All values below are estimates from a machine-learned model of what the named method would give, not calculations or measurements. Some random noise has been added.

For a system consisting of an interface holding a sheet density of 1.4e15 Zr atoms per cm² between W(110) and rock salt-structured ZrC(001) (remark: this method has passed no lab check, and failed one on pairs that react), the ML-r²SCAN+rVV10 interfacial work of separation (both surfaces relaxed, impurity retained by the one that binds it more strongly) is 2.9 J m⁻².
The table lists the ML-r²SCAN+rVV10 relaxed interfacial work of separation for an overlayer of W(110) on C-terminated ζ-Fe2N-structured W2C(110) with 11.3 P atoms per square nanometre at the buried interface (remark: this method has passed no lab check, and failed one on pairs that react) as 1.8 J m⁻².
If ML-HSE06 is used for a barium–manganese defect pair (Ba_Si–Mn_i) in diamond cubic Si (Fd-3m), the resulting binding energy (neutral defects, energy cost of separating the pair) is 2.52 eV.
Turning to Hf_i–Ag_Zr in monoclinic ordered Hf0.5Zr0.5O2 (Pc, monoclinic, chemically ordered alloy), the ML-HSE06 complex binding energy for neutral defects (positive means attraction) amounts to 7.53 eV.
ML-r2SCAN puts the dopant segregation energy (positive if the dopant prefers the semiconductor interior to every interface site) for an extra W atom between lattice sites in the interfacial region of Ir/Si(110) (remark: an idealized interface) at -2.6 eV.
Within the ML-HSE06 approximation, the binding energy (positive if they attract) (between neutral defects) for a vacancy of Ca next to interstitial Ti in CaF2 (Fm-3m) takes the value about 11.9 eV.
For the bulk-to-interface transfer energy (dopant energy at the best interface site minus that in the semiconductor) for the C_Si substitutional defect sitting between the Hf2Cu film and the Si(001) surface (remark: an idealized interface), the ML-r2SCAN value is -0.8 eV.
Property: work of adhesion (energy per area to part the interface into relaxed surfaces, leaving the impurity where the energy is lower); system: Rh(111) on HfO2(001) (tetragonal zirconia type) with B at an areal density of 7.9 nm^-2 where the two meet (remark: this method failed a lab check: a work of adhesion's change between two substrates); ML-r²SCAN+rVV10 value: 2.2 J m⁻².
